Surrogate-model predictions

Compound & Symmetry & Case & Theory & Result \\
\hline
monoclinic IGZO & P2/m, monoclinic & tin–lanthanum complex (Sn_{Ga}–La_{In}), an ordered alloy & ML-predicted HSE & binding energy Eb (La_{In}^{0} + Sn_{Ga}^{+1} ⇌ (La_{In}-Sn_{Ga})^{+1}, positive = bound) 0.02 eV \\
hafnon (hafnium orthosilicate) & - & manganese–lanthanum complex (Mn_{Si}–La_{Hf}) & ML-HSE & binding energy Eb (neutral defects, positive = bound) 1.89 eV \\
fluorite cerium(IV) oxide & - & manganese–potassium complex (Mn_{i}–K_{Ce}) & ML-HSE & binding energy Eb (neutral defects, positive = bound) 5.79 eV \\
alpha-quartz GeO2 & P3121 & C on O's site next to Sn on Ge's site & surrogate HSE & binding energy Eb (C_{O}^{-2} + Sn_{Ge}^{0} ⇌ (C_{O}-Sn_{Ge})^{-2}, positive = bound) 0.52 eV \\
monoclinic hafnium dioxide & P2_1/c, monoclinic & nitrogen–lanthanum complex (N_{i}–La_{Hf}) & ML-predicted HSE & binding energy Eb (La_{Hf}^{-1} + N_{i}^{+3} ⇌ (La_{Hf}-N_{i})^{+2}, positive = bound) 1.22 eV \\
cubic scandium(III) oxide & Ia-3, cubic & nitrogen–phosphorus complex (N_{i}–P_{O}) & estimated HSE & binding energy Eb (EF = Ev + Eg/2, positive = bound) 2.36 eV \\
diamond cubic silicon & - & tellurium–iodine complex (Te_{Si}–I_{Si}) & ML-estimated HSE & binding energy Eb (I_{Si}^{+1} + Te_{Si}^{+2} ⇌ (I_{Si}-Te_{Si})^{+3}, positive = bound) 0.64 eV \\
diamond (carbon) & - & copper–phosphorus complex (Cu_{i}–P_{C}) & ML-HSE & binding energy Eb (P_{C}^{+1} + Cu_{i}^{+1} ⇌ (P_{C}-Cu_{i})^{+2}, positive = bound) -1.3 eV \\
4H-SiC & P63mc & S on C's site next to Y on Si's site & ML-predicted HSE & binding energy Eb (S_{C}^{+2} + Y_{Si}^{-1} ⇌ (S_{C}-Y_{Si})^{+1}, positive = bound) 1.47 eV \\
cubic zinc(II) selenide & - & silicon–hafnium complex (Si_{Se}–Hf_{Zn}) & ML-predicted HSE & binding energy Eb (Hf_{Zn}^{+2} + Si_{Se}^{0} ⇌ (Hf_{Zn}-Si_{Se})^{+2}, positive = bound) 0.45 eV \\
β-silicon nitride & P6_3/m, hexagonal & titanium–tin complex (Ti_{Si}–Sn_{Si}) & ML-HSE & binding energy Eb (n-type limit, EF = Ec, positive = bound) -0.96 eV \\
diamond-cubic germanium & Fd-3m, cubic & carbon–tin complex (C_{i}–Sn_{Ge}) & ML-estimated HSE & binding energy Eb (Sn_{Ge}^{0} + C_{i}^{-1} ⇌ (Sn_{Ge}-C_{i})^{-1}, positive = bound) 0.16 eV \\
monoclinic ZrO2 & P21/c & S on O's site next to Ta on Zr's site & ML-estimated HSE & binding energy Eb (S_{O}^{+4} + Ta_{Zr}^{+1} ⇌ (S_{O}-Ta_{Zr})^{+5}, positive = bound) -0.61 eV \\
wurtzite gallium(III) nitride & P6_3mc, hexagonal & iron–scandium complex (Fe_{i}–Sc_{Ga}) & ML-estimated HSE & binding energy Eb (Sc_{Ga}^{0} + Fe_{i}^{+2} ⇌ (Sc_{Ga}-Fe_{i})^{+2}, positive = bound) 0.28 eV \\
2H-WSe2 & P63/mmc & Al on W's site next to interstitial C & ML-HSE & binding energy Eb (Al_{W}^{-2} + C_{i}^{+2} ⇌ (Al_{W}-C_{i})^{0}, positive = bound) 2.52 eV \\
wurtzite aluminum nitride & P6_3mc, hexagonal & hydrogen–manganese complex (H_{i}–Mn_{Al}) & ML-predicted HSE & binding energy Eb (Mn_{Al}^{0} + H_{i}^{+1} ⇌ (Mn_{Al}-H_{i})^{+1}, positive = bound) 0.54 eV \\